the AlAs₁₋ₓSbₓ (x = 0.125)/InₓAl₁₋ₓP (x = 0.125) interface grown on Al₀.₁₈₇₅Ga₀.₈₁₂₅P(001) was studied in ML-HSE06 + SOC (remark: this method failed a lab check), where its conduction band discontinuity ΔE_c (positive if higher in In₀.₁₂₅Al₀.₈₇₅P) equals 0.0 eV.
Within ML-r2SCAN, Sr3Mn2V3O12F [P63/m] is found to have an electron band mass of 13 m0.
Within ML-r2SCAN, Zn₅Ga₄Al₂ [#12] is found to have an unscreened plasma frequency of 7.2 eV.
Within ML-HSE06, the (10-10) surface of Ba3Al2MoO8 [P-3m1] (from the bulk band edges) is found to have an IP of 3.1 eV.